Estimates for ideal, clean interfaces

Q: What does ML-estimated r2SCAN+rVV10 give for PbO(100) (Pbcm) with a Cu(111) (Fm3̄m) overlayer (remark: this method failed a lab check: work of separation)?
A: The interfacial work of separation is 0.78 J/m2.